Fm-3m PbSe(110) on P-4m2 CdZnTe2(112) [zincblende (110)] was studied in ML-r2SCAN+rVV10 with HSE06 band edges, where its VBO (PbSe − CdZnTe2) equals 0.15 eV.

Within ML-r2SCAN+U, the (100) surface of SrPr2NiO5 [Immm] is found to have a surface energy σ of 1.06 J m⁻².

Within ML-r2SCAN+rVV10, tetrafluoroammonium tetrafluoroborate ((NF4)(BF4)) [Pbcm] is found to have a shear modulus of elasticity of 5.1 GPa.

Within ML-DFT (r2SCAN), tantalum dissolved at low concentration in ruthenium (Ru) [P6_3/mmc] is found to have a solution energy relative to the elemental solute of -0.71 eV.

Sn5O2(PO4)2 [P-1] was studied in ML-DFT (r2SCAN), where its clamped-ion dielectric permittivity ε(∞) equals 3.87.

Within ML-hybrid DFT (HSE06), the AlLaO6Te(0001) surface [P-31c] (from the bulk band edges) is found to have an ionization potential (IP) of 5.62 eV.

BaBe2N2 [P-3m1] was studied in ML-hybrid DFT (HSE06), where its predicted E_g equals 1.54 eV.

Within ML-DFT (r2SCAN), a-HfSiO4 with a CaPt metal gate (remark: a learned potential made the glass) is found to have an unrelaxed work of adhesion of 1.84 J m⁻².

Within ML-DFT (r2SCAN), Ga2TiZr3 [Cmmm] is found to have an electrical resistivity at 300 K of 97 μΩ cm.

Within an ML model of a dielectric-dependent hybrid+SOC, the β-(AlxGa1−x)2O3 (x = 0.375)–β-Al0.75In0.5Ga0.75O3 heterointerface, pseudomorphic on β-Ga2O3(001) (remark: this method failed a lab check) is found to have a VBO (β-Al0.75Ga1.25O3 − β-Al0.75In0.5Ga0.75O3) of -0.18 eV.

Within ML-r2SCAN+rVV10, the (211) surface of Pt2AlIn [Fm-3m] is found to have a surface energy σ of 1.29 J m⁻².

C12Cl2F8FeMoO4 [P2_1/m] was studied in ML-r2SCAN+rVV10, where its hole effective mass m_p* equals 18.3 m_e.